# Neural-network predictions for possibly hypothetical materials (not calculations)

Within ML-r2SCANh, Si4B4O7N4H2 in Pm (remark: without LO-TO splitting) is found to have a maximum zone-center phonon frequency (no LO-TO splitting) of 2825 cm⁻¹. Within ML-r2SCAN+rVV10 with HSE06 band edges, a DyH2(111) contact on cubic C(110), coincidence cell 3 (remark: this method failed a lab check; 4f levels left out) is found to have a barrier height Φ_Bn of 4.3 eV. Within ML-r2SCAN with HSE06 band edges, H in an interstitial position in LaScO3 in Pna2_1 (under the most favorable growth conditions for the defect) (remark: further charges may be stable) is found to have an E_form (E_F at midgap) of 1.2 eV. melilite-type Ba2ZnGe2O7 was studied in ML-r2SCAN meta-GGA, where its average linear thermal expansion coefficient at 300 K equals 9 ppm/K. The (As_Si + Si_As) defect complex in Sn11Si18As3 in P1 (charge: 0) was studied in ML-r2SCAN meta-GGA, where its defect formation energy E_form of a closely spaced antisite pair equals -0.2 eV. Within ML-r2SCAN meta-GGA, K2NaInP2(011) in Ibam (from the bulk band edges) is found to have an ionization potential of 3.6 eV. Ti3Ta18Nb3Hg5Mg(010) in Cmm2 was studied in ML-RPBE, where its RPBE ΔE_ads(*H) equals -0.1 eV. Within ML-r2SCAN meta-GGA, Sc3Ti3Nb2B10 in I4/mcm is found to have a bulk resistivity at room temperature of 29 μΩ-cm. Within ML-DD-RSH-CAM, Ho on Th's site in ThOSe in P4/nmm (remark: further charges may be stable; 4f levels left out) is found to have a (0/−) thermodynamic transition level above the valence band edge of 0.0 eV. Within ML-r2SCAN+rVV10, C12H12F4O8Zn in P-1 is found to have a modulus of rigidity of 8 GPa. CeCo6B6Mo6 in P-43m was studied in ML-r2SCAN meta-GGA, where its plasma energy equals 1.8 eV. Within ML-r2SCAN meta-GGA, SrNd2NiO5 in I4/mcm is found to have a hole effective mass m_h* of 2.8 m_0. the Zn0.4375Cd0.5625Se0.75Te0.25/Mg0.3125Hg0.6875S heterojunction, strained to Hg0.1875Mg0.8125Se (110) was studied in ML-HSE06+SOC (remark: this method failed a lab check), where its valence band discontinuity ΔE_v (positive if higher in Zn0.4375Cd0.5625Se0.75Te0.25) equals 0.5 eV. melt-quenched amorphous Al2O3–SrO–GeO2 (66.7 mol% Al2O3, 26.7 mol% SrO, 6.7 mol% GeO2) was studied in ML-r2SCAN with HSE06's shift (remark: a learned potential made the glass; this method failed a lab check), where its predicted Tauc optical gap equals 5.2 eV. Within ML-r2SCAN+rVV10 with HSE06 band edges, Sb-site Se in GaSb in F-43m (remark: further charges may be stable) is found to have a (+/0) thermodynamic transition level above the valence band edge of 0.8 eV. Within ML-r2SCAN+D3, melt-quenched amorphous Ga16Si11Te73 (at.%) (remark: a learned potential made the glass) is found to have a ΔE_form of -0.1 eV per atom. Within ML-HSE06+D3, AlGeAt2 in C2/c is found to have a predicted band-gap energy of 1.4 eV. Within ML-HSE06 hybrid DFT, a vacancy on the O sublattice in HfSnSi2O7 in C2 (remark: further charges may be stable) is found to have a (0/−) thermodynamic transition level above the valence band edge of 2.7 eV. melt-quenched amorphous Ga33Se7S60 (at.%) was studied in ML-r2SCAN+D3 (remark: a learned potential made the glass), where its predicted E_gap (excl. tail states) equals 2.0 eV. ZrGa2Si23O52 in Pcca was studied in ML-r2SCAN meta-GGA, where its bulk modulus equals 58 GPa. A vacancy on the Ag sublattice in AgPa3O8 in C2/c was studied in an ML model of the study of a defect (r2SCAN, against HSE06's band edges, with one trapped carrier's self-interaction removed) (remark: further charges may be stable), where its defect formation energy E_f (E_F at midgap, most favorable chemical potentials) equals -0.2 eV. Within ML-DFT-LDA, the (221) surface of IrNi3 in Pm-3m is found to have a WF of 5.2 eV. FeCo4Ga3(213) in P4/mmm was studied in ML-r2SCAN meta-GGA, where its surface formation energy equals 2.1 J/m^2. Within an ML model of the study of a defect (r2SCAN, against HSE06's band edges), Si on Al's site in Zn2AlO2N in Cmc21 (remark: further charges may be stable) is found to have a defect formation energy E_f (E_F at midgap, most favorable chemical potentials) of -0.6 eV. Within ML-r2SCAN meta-GGA, KZnBe3F9 in P-6c2 is found to have a bulk modulus of 53 GPa. a ZrRh3(111) contact on LiBr(100), coincidence cell 2 was studied in ML-r2SCAN+rVV10 with HSE06 band edges (remark: this method failed a lab check), where its barrier height Φ_Bn equals 2.6 eV. Within ML-r2SCAN meta-GGA, a-Co49Ta27Y13Si11 (at.%) (remark: a learned potential made the glass) is found to have a material density of 10.1 g/cc. Within ML-r2SCAN+U, Mn2Mg3O8 in P-62m is found to have a modulus of rigidity of 57 GPa. Within ML-r2SCAN meta-GGA, germanium dissolved at low concentration in Cu is found to have a solution energy relative to the elemental solute of 0.1 eV. Within ML-HSE06 hybrid DFT, Dy2ZnBe2Si2O10 in P2_1 (remark: 4f levels left out) is found to have a predicted band-gap energy of 6.3 eV. A vacancy on the S sublattice in ZnIn2S4 in Fd-3m was studied in ML-r2SCAN with HSE06 band edges (remark: further charges may be stable), where its (+/0) thermodynamic transition level above the valence band edge equals 1.8 eV. Within ML-r2SCAN meta-GGA, SrCaY2Lu2S8 in P-3m1 (temperature: 300) is found to have an average lattice thermal conductivity κ_L at 300 K without isotope scattering (Boltzmann transport equation, r2SCAN) of 4 W m⁻¹ K⁻¹.